Calculated results with some random noise added

crystal	space group	system	method	remark	result
bulk 2H-WSe2	#194	Co hopping between interstitial positions, singly positive, unpaired electrons: 2	approximate hybrid DFT (HSE06)	-	energy barrier for migration within the (0 0 1) plane 0.83 eV
Si2N2O	#36	vacancy-H pair (V_Si–H_i)	approximate hybrid DFT (HSE06)	the host may rearrange around v_Si–H_i(0); v_Si–H_i(0) may not be converged; v_Si can rearrange into a lower defect	E_b (neutral pair from neutral constituents, energy cost of separating the pair) 4.63 eV
wurtzite AlN	-	Ge-vacancy pair (Ge_Al–V_Al)	approximate hybrid DFT (HSE06)	v_Al can rearrange into a lower defect	E_b (E_F at midgap, energy cost of separating the pair) 1.64 eV
WC-type TaN	#187	S–vacancy pair moving on the N sublattice	approximate DFT (r2SCAN)	-	energy barrier for migration within the (0 0 1) plane 4.98 eV
ordered Hf0.5Zr0.5O2	#7	Ta-vacancy pair (Ta_Hf–V_Zr), ordered mixed crystal	approximate hybrid DFT (HSE06)	Ta_Hf–v_Zr can rearrange into a lower defect	trap level E_t − E_v (-/3-) 1.86 eV
anatase TiO2	-	Nb-vacancy pair (Nb_Ti–V_Ti)	approximate hybrid DFT (HSE06)	the host may rearrange around Nb_Ti–v_Ti(+2); the host may rearrange around Nb_Ti–v_Ti(+1)	trap level E_t − E_v (2+/+) 0.51 eV
monoclinic ZrO2	P21/c	Ca on Zr's site next to a vacancy of O	approximate hybrid DFT (HSE06)	the host may rearrange around Ca_Zr–v_O(+2); a lower state of Ca_Zr–v_O(+2) may be missing; the host may rearrange around Ca_Zr(0)	E_b ((Ca_Zr-V_O)^2+ from Ca_Zr^0 + V_O^2+, energy cost of separating the pair) 0.67 eV
hexagonal La2O3	#164	S hopping between interstitial positions, doubly negative	approximate DFT (r2SCAN)	In r2SCAN a form with the displaced host atom further from the guest, or the host further rearranged, lies up to 1.2 eV below the lowest compact form; The lowest form's or the saddle's largest moves, in the smaller cell and then in HSE06, add up to over 0.8 Å, so HSE06's value is less sure	energy barrier for migration within the (0 0 1) plane 0.8 eV
β-Ga2O3	#12	Pd hopping between interstitial positions, doubly positive	approximate DFT (r2SCAN)	-	migration barrier along [0 1 0] 1.07 eV
Si-I	-	Au-Sb pair (Au_Si–Sb_Si)	approximate hybrid DFT (HSE06)	-	E_b ((Au_Si-Sb_Si)^0 from Au_Si^- + Sb_Si^+, energy cost of separating the pair) 0.49 eV
cubic In2O3	-	Ga-Ga pair (Ga_In–Ga_In)	approximate hybrid DFT (HSE06)	-	E_b ((Ga_In-Ga_In)^0 from Ga_In^0 + Ga_In^0, energy cost of separating the pair) -0.08 eV
diamond-cubic Ge	-	Al-Al pair (Al_Ge–Al_Ge)	approximate hybrid DFT (HSE06)	-	trap level E_t − E_v (-/2-) 0.93 eV
hexagonal GaN	-	F-vacancy pair (F_N–V_Ga)	approximate hybrid DFT (HSE06)	-	trap depth E_c − E_t (0/-) 1.75 eV
monoclinic HfO2	-	Ca-Ti pair (Ca_Hf–Ti_Hf)	approximate hybrid DFT (HSE06)	the host may rearrange around Ca_Hf–Ti_Hf(+1); the host may rearrange around Ca_Hf(0)	E_b ((Ca_Hf-Ti_Hf)^+ from Ca_Hf^0 + Ti_Hf^+, energy cost of separating the pair) 0.82 eV
zinc-blende InP	F-43m	Se on P's site next to a vacancy of In	approximate hybrid DFT (HSE06)	Se_P–v_In(+1) can rearrange into a lower defect; Se_P–v_In can rearrange into a lower defect; v_In(0) can rearrange into a lower defect; the host may rearrange around v_In(0); v_In can rearrange into a lower defect	E_b (E_F at the VBM, energy cost of separating the pair) 0.09 eV
4H-SiC	#186	Si-Si pair (Si_C–Si_C)	approximate hybrid DFT (HSE06)	-	E_b ((Si_C-Si_C)^+ from Si_C^0 + Si_C^+, energy cost of separating the pair) 0.76 eV
zinc-blende GaAs	#216	O hopping between interstitial positions, net charge 0	approximate hybrid DFT (HSE06)	-	migration barrier for 3D percolation 1.9 eV
theta-Al2O3	C2/m	Hf on Al's site next to Si on Al's site	approximate hybrid DFT (HSE06)	-	E_b (E_F at the CBM, energy cost of separating the pair) 1.26 eV
low quartz (SiO2)	-	C-F pair (C_Si–F_i)	approximate hybrid DFT (HSE06)	some electrons of C_Si–F_i(-3) may be the host's own; C_Si–F_i(-3) may not be converged; C_Si–F_i can rearrange into a lower defect; some electrons of C_Si(-2) may be the host's own; the host may rearrange around C_Si(-2); F_i can rearrange into a lower defect	E_b ((C_Si-F_i)^3- from C_Si^2- + F_i^-, energy cost of separating the pair) -0.96 eV
tetragonal SrTiO3	#140	Mo hopping between interstitial positions, net charge +6	approximate DFT (r2SCAN)	In r2SCAN a form with the displaced host atom further from the guest, or the host further rearranged, lies up to 0.1 eV below the lowest compact form	migration barrier for 3D percolation 3.39 eV
AlAs	F-43m	N migration by the vacancy mechanism, zinc-blende, on As's site, paired with a vacancy of As, charge -1	approximate hybrid DFT (HSE06)	-	migration barrier for 3D percolation 2.31 eV
periclase (MgO)	-	Li-N pair (Li_Mg–N_O)	approximate hybrid DFT (HSE06)	-	E_b (neutral pair from neutral constituents, energy cost of separating the pair) 1.01 eV
CdTe	F-43m	Cu migration by the interstitial mechanism, zinc-blende, charge +1	approximate DFT (r2SCAN)	-	migration barrier for 3D percolation 0.52 eV
ZrSiO4	I41/amd	Ta migration by the interstitial mechanism, zircon-type, charge +5	approximate hybrid DFT (HSE06)	-	migration barrier along [0 0 1] 1.87 eV